Estimates, from a fitted model

ML-estimated volume per atom [Å³ per atom]:
Cs<sub>2</sub>KFeC<sub>3</sub>Sr<sub>3</sub>N<sub>6</sub> = 21.6
GaSBr<sub>7</sub> = 33.4
Mg2Pt12Ni7 = 13.78
Cs<sub>2</sub>CrS<sub>4</sub> (No. 62) = 32.3
Sb<sub>3</sub>H<sub>6</sub>C<sub>3</sub>N<sub>3</sub>Cl<sub>4</sub>O<sub>2</sub> = 16.02
YHBr = 20.1
In<sub>3</sub>H<sub>3</sub>ON<sub>3</sub>Se<sub>3</sub> = 17.12
SBr4 = 32.7